{"compound": "La3Sc10Ti5Ir12", "space_group": "P21/m", "method": "ML-DFT (r2SCAN)", "longitudinal sound velocity [km/s]": 4.3}
{"compound": "Sc3RhIr2", "space_group": "P-3m1", "method": "ML-DFT (r2SCAN)", "longitudinal sound velocity [km/s]": 5.1}
{"compound": "Tb2Zr30Sn21OsC6", "space_group": "Pbam", "method": "ML-DFT (r2SCAN)", "longitudinal sound velocity [km/s]": 5.2}
{"compound": "La3PdSn3Si2", "space_group": "P-62m", "method": "ML-DFT (r2SCAN)", "longitudinal sound velocity [km/s]": 3.9}
{"compound": "Ti8C4S", "space_group": "R-3m", "method": "ML-DFT (r2SCAN)", "longitudinal sound velocity [km/s]": 8.1}
{"compound": "Cs2AgIrRh", "space_group": "P-1", "method": "ML-DFT (r2SCAN)", "longitudinal sound velocity [km/s]": 2.4}
{"compound": "MnGa2TeO8", "space_group": "Cmmm", "method": "ML-r2SCAN+U", "longitudinal sound velocity [km/s]": 7.7}
{"compound": "ScV5C6", "space_group": "Immm", "method": "ML-DFT (r2SCAN)", "longitudinal sound velocity [km/s]": 10.0}
{"compound": "SrZn2CdHg2S6", "space_group": "P1", "method": "ML-DFT (r2SCAN)", "longitudinal sound velocity [km/s]": 3.8}
{"compound": "PdTbCu2P2", "space_group": "P-3m1", "method": "ML-DFT (r2SCAN)", "longitudinal sound velocity [km/s]": 5.0}
{"compound": "CsKV2Mo2O12", "space_group": "P21/c", "method": "ML-DFT (r2SCAN)", "longitudinal sound velocity [km/s]": 3.8}
{"compound": "Mg4Ag5Au", "space_group": "C2/m", "method": "ML-DFT (r2SCAN)", "longitudinal sound velocity [km/s]": 3.8}
{"compound": "Rh2CuAg", "space_group": "P21/m", "method": "ML-DFT (r2SCAN)", "longitudinal sound velocity [km/s]": 4.9}
{"compound": "ZnGaCo4Se8", "space_group": "F-43m", "method": "ML-DFT (r2SCAN)", "longitudinal sound velocity [km/s]": 4.8}
{"compound": "Ag4MgMo2Te8O24", "space_group": "P1", "method": "ML-r2SCAN+U", "longitudinal sound velocity [km/s]": 3.3}
{"compound": "NbRh4Zn5", "space_group": "P4/mmm", "method": "ML-DFT (r2SCAN)", "longitudinal sound velocity [km/s]": 5.3}
{"compound": "Rh3Sb8", "space_group": "R-3", "method": "ML-DFT (r2SCAN)", "longitudinal sound velocity [km/s]": 4.7}
{"compound": "Al9V9Zn3Cu15Ge7", "space_group": "I-42m", "method": "ML-DFT (r2SCAN)", "longitudinal sound velocity [km/s]": 5.9}
{"compound": "LaCoB5O10", "space_group": "P21/c", "method": "ML-r2SCAN+U", "longitudinal sound velocity [km/s]": 7.7}
{"compound": "InCo6Zn6", "space_group": "Immm", "method": "ML-DFT (r2SCAN)", "longitudinal sound velocity [km/s]": 4.9}
{"compound": "La4Ti4O11", "space_group": "Pm", "method": "ML-DFT (r2SCAN)", "longitudinal sound velocity [km/s]": 6.5}
{"compound": "Ga4Hf3O12", "space_group": "P-1", "method": "ML-DFT (r2SCAN)", "longitudinal sound velocity [km/s]": 6.1}
{"compound": "Ta38AsSe8S7", "space_group": "Immm", "method": "ML-DFT (r2SCAN)", "longitudinal sound velocity [km/s]": 3.8}
{"compound": "HfTa4Nb3", "space_group": "P4/mmm", "method": "ML-DFT (r2SCAN)", "longitudinal sound velocity [km/s]": 4.2}
{"compound": "Sr4Cr5H3Cl3O13", "space_group": "I-4", "method": "ML-r2SCAN+U", "longitudinal sound velocity [km/s]": 5.4}
{"compound": "Mg2AuTaO6", "space_group": "P21/m", "method": "ML-DFT (r2SCAN)", "longitudinal sound velocity [km/s]": 5.3}
{"compound": "ZnCoGe", "space_group": "P3m1", "method": "ML-DFT (r2SCAN)", "longitudinal sound velocity [km/s]": 4.8}
{"compound": "Li4S3", "space_group": "P21/c", "method": "ML-r2SCAN+rVV10", "longitudinal sound velocity [km/s]": 5.9}
{"compound": "Zr4SnC2Sb", "space_group": "P-6m2", "method": "ML-DFT (r2SCAN)", "longitudinal sound velocity [km/s]": 5.7}
{"compound": "CeNi2Ge2", "space_group": "I4/mmm", "method": "ML-DFT (r2SCAN)", "longitudinal sound velocity [km/s]": 4.8}
{"compound": "ScSSe", "space_group": "Pnma", "method": "ML-DFT (r2SCAN)", "longitudinal sound velocity [km/s]": 4.8}
{"compound": "Cr2MgC", "space_group": "R3m", "method": "ML-DFT (r2SCAN)", "longitudinal sound velocity [km/s]": 7.2}